Estimates for ideal, clean interfaces

surrogate r2SCAN+rVV10 predicts that a film of Ir3Si(001) on In(110) has a separation work of 3.4 J m-2.

surrogate r2SCAN+rVV10 predicts that a film of Cd(10-10) on SrZn2P2(10-11) (remark: this method failed a lab check: work of separation) has a separation work of 0.69 J m-2.

surrogate r2SCAN+rVV10 predicts that a film of PtCoO2(01-12) on TaGe2(10-11) has a separation work of 2.21 J m-2.

surrogate r2SCAN+rVV10 gives a film of Ca(110) on Pt3Si(10-1) a separation work of 3.15 J m-2.

surrogate r2SCAN+rVV10 gives a film of Pd7Se4(110) on Cu3Ge(001) a separation work of 2.19 J m-2.

surrogate r2SCAN+rVV10 gives a film of RuB2(110) on Pb2ZrTiO6(100) [perovskite (110)] (remark: this method failed a lab check: work of separation) a separation work of 2.09 J m-2.

surrogate r2SCAN+rVV10 predicts that a film of TiH2(101) on Zr2Si(101) has a separation work of 2.25 J m-2.

surrogate r2SCAN+rVV10 gives a film of Hf2Ge(112) on TiAl3(001) a separation work of 3.08 J m-2.

surrogate r2SCAN+rVV10 gives F-43m GaP(100) on I-42d CuBSe2(101) a separation work of 1.25 J m-2.

surrogate r2SCAN+rVV10 predicts that a film of InTe(111) on Gd2BiO2(103) has a separation work of 0.74 J m-2.

surrogate r2SCAN+rVV10 predicts that a film of Ba3Nb2O8(0001) on Li2Te(111) has a separation work of 0.72 J m-2.

surrogate r2SCAN+rVV10 gives a film of ZrRu(111) on Sc5Si3(0001) a separation work of 4.52 J m-2.

surrogate r2SCAN+rVV10 predicts that I4/mcm Zr2Si(211) on P63/mmc BaNiO3(11-20) (remark: this method failed a lab check: work of separation) has a separation work of 4.37 J m-2.

surrogate r2SCAN+rVV10 gives a film of Ti(0001) on Mn2Au(001) a separation work of 3.89 J m-2.

surrogate r2SCAN+rVV10 gives a film of Zr(10-11) on α-W(100) a separation work of 5.76 J m-2.

surrogate r2SCAN+rVV10 gives P63/mmc AlTi4N3(0001) on Pm-3m NdHg(111) a separation work of 2.75 J m-2.

surrogate r2SCAN+rVV10 gives a film of CaAl4O7(100) on Ba3Nb2O8(0001) a separation work of 1.07 J m-2.

surrogate r2SCAN+rVV10 predicts that a film of SrHg(100) on TiSb2(112) has a separation work of 1.68 J m-2.

surrogate r2SCAN+rVV10 gives a film of YGe(001) on InTe(100) a separation work of 1.06 J m-2.

surrogate r2SCAN+rVV10 predicts that a film of HfSi(210) on CaMoO4(001) (remark: this method failed a lab check: work of separation) has a separation work of 1.45 J m-2.

surrogate r2SCAN+rVV10 gives a film of Nb3Ge(110) on CdTe(110) (remark: this method failed a lab check: work of separation) a separation work of 1.94 J m-2.

surrogate r2SCAN+rVV10 predicts that a film of BiSe2(100) on orthorhombic SrZrO3(010) has a separation work of 0.78 J m-2.

surrogate r2SCAN+rVV10 predicts that Bi(0001) on ZrO2(001) (tetragonal zirconia type) (remark: this method failed a lab check: a work of adhesion's change between two substrates) has an ideal work of separation (W_sep) of 0.34 J m-2.

surrogate r2SCAN+rVV10 predicts that a film of MoB2(10-11) on Cs2O(0001) (remark: this method failed a lab check: work of separation) has a separation work of 0.66 J m-2.

surrogate r2SCAN+rVV10 gives a film of NaCl(100) on Li2S(110) a separation work of 0.49 J m-2.

surrogate r2SCAN+rVV10 gives Ag(111) on TiSi2(010) (C49 type) (remark: this method has passed no lab check, and failed one on pairs that react) an ideal work of separation (W_sep) of 2.35 J m-2.

surrogate r2SCAN+rVV10 gives a film of GaSb(111)A on MnTe(0001) a separation work of 1.06 J m-2.

surrogate r2SCAN+rVV10 gives a film of Zr5Ge3(0001) on Ni3Sn4(20-1) a separation work of 2.9 J m-2.

surrogate r2SCAN+rVV10 predicts that a film of ZrRu(111) on NbPd3(101) has a separation work of 5.08 J m-2.

surrogate r2SCAN+rVV10 gives R-3m NaYS2(10-14) on P-421m BaTe3(001) a separation work of 0.3 J m-2.

surrogate r2SCAN+rVV10 gives Ca(001) on CaZrO3(001) (orthorhombic perovskite structure) (remark: this method failed a lab check: a work of adhesion's change between two substrates) an ideal work of separation (W_sep) of 1.06 J m-2.

surrogate r2SCAN+rVV10 predicts that a film of Ba3SiO5(001) on CaPtO3(110) has a separation work of 1.43 J m-2.